# A fitted model's guesses for real and hypothetical materials

| Formula | Symmetry | Case | Method | Remark | Result |
|---|---|---|---|---|---|
| SrCu2Rh | R-3m, rhombohedral | - | ML-r2SCAN | - | vibrational free energy (50 K) 24.6 meV/atom |
| WOS | P-3m1, trigonal | nitrogen dopant on an oxygen site, defect formation energy minimized over growth conditions | ML-r2SCAN+rVV10 with HSE06 band edges | further charges may be stable | formation energy with Fermi level at valence band top (charge -1) 1.29 eV |
| NH4GaF4 | I4/mcm, tetragonal | T/K = 300 | ML-r2SCAN | - | median speed (heat carriers) 2.92 km/s |
| C10H10I2O2 | Cc, monoclinic | - | ML-r2SCAN+rVV10 shifted to the HSE06 gap | - | estimated onset above band gap 0.083 eV |
| Sr3V2O9 | R-3c | - | ML-r2SCAN+rVV10 | - | largest atomic moment 0.56 μB |
| ordered Hf1.5Zr1.5Sb | Cccm, orthorhombic | - | ML-r2SCAN | - | interband ε2 (1 eV) 33.6 |
| Sn4Po3Pb8Se12 | I4mm, tetragonal | - | ML-r2SCAN+rVV10 | - | estimated band gap with spin-orbit coupling 0.05 eV |
| TiCo4Ni | F-43m, cubic | - | ML-r2SCAN | - | permittivity at 633 nm (ε1) -6.2 |
| MnCoPt2 | P4/mmm, tetragonal | - | ML-r2SCAN | - | resistivity times mean free path along best axis 10.9 ×10⁻¹⁶ Ω m² |
| BiYO3 | Pnma | - | ML-r2SCAN+U | - | vibrational free energy (200 K) 32.8 meV/atom |
| Cs2Cu4BF12 | Pbca, orthorhombic | - | ML-r2SCAN+U | - | volume 15.1 Å³/atom |
| La2PuO6 | Pnnm, orthorhombic | - | ML-r2SCAN | - | magnetisation 0.143 T |
| Mg3V4P4 | Immm, orthorhombic | - | ML-r2SCAN | - | permittivity at 633 nm (ε2) 17.5 |
| Cu5PdZn6 | Cmmm | - | ML-r2SCAN | - | reflectance (450 nm) 46.4 % |
| MgPt6Al8 | R-3 | - | ML-r2SCAN | - | interband ε2 (0.75 eV) 16.7 |
| trirutile MgSb2O6(100)/orthorhombic BaCu2Se2(100) interface | - | - | ML-r2SCAN+rVV10 with HSE06 band edges | - | conduction offset (film less substrate) -1.28 eV |
| Ba4BiO6 | R-3c, rhombohedral | - | ML-r2SCAN | - | Debye temperature 273 K |
| Mn5Cr4Fe | P4/mmm, tetragonal | - | ML-r2SCAN | - | elastic constant (C66) 92.2 GPa |
| BaSrAs2O7 | Pnma | - | ML-r2SCAN | - | estimated least direct gap slope with log volume -1.92 eV |
| Zr21AlSn2O48 | P21/c | - | ML-r2SCAN shifted to the HSE06 gap | - | birefringence at 589 nm 0.39 |
| PbSn3O8 | C2/c, monoclinic | - | ML-r2SCAN+rVV10 | - | density 7.70 g/cm³ |
| CsZnF3 | P6_3/mmc, hexagonal | T/K = 300 | ML-r2SCAN+U+rVV10 | - | median speed (heat carriers) 1.99 km/s |
| Cs8PdI6 | Immm, orthorhombic | - | ML-r2SCAN + SOC | - | valence spin splitting coefficient α 0.0000 eV Å |
| GaAlTe3 | Cc | Al vacancy | ML-HSE06 | further charges may be stable | transition level below conduction band (0/-1) 1.22 eV |